Approximate values: calculated results with some random noise added.

If you need the binding energy of the complex for Cl_{C}³⁺ + H_{i}⁺ → (Cl_{C}-H_{i})⁴⁺ (isolated defects minus complex) for the Cl–H complex (Cl_{C}–H_{i}) in 4H-SiC (remark: Cl_C–H_i(+4) may not be converged), approximate HSE gives about -1.0 eV.
Checked the approximate HSE binding energy of the complex for n-type limit, E_F = E_c (isolated defects minus complex) for the Be–Ca complex (Be_{Ga}–Ca_{Ga}) in GaN and got about -0.3 eV.
Note on the Si–Zr complex (Si_{La}–Zr_{La}) in A-type La2O3 (remark: the host may rearrange around Si_La–Zr_La(-2)): binding energy of the complex for Si_{La}⁻ + Zr_{La}⁻ → (Si_{La}-Zr_{La})²⁻ (isolated defects minus complex) with approximate r²SCAN is about 0.7 eV.
The table lists the approximate HSE binding energy of the complex for Fermi level at the host's own trapped hole's level (isolated defects minus complex) for the C–Si complex (C_{O}–Si_{Zr}) in baddeleyite (ZrO2) (remark: the host may rearrange around C_O–Si_Zr(+6); C_O–Si_Zr(+6) may not be converged; C_O(+6) may not be converged) as about 1.5 eV.
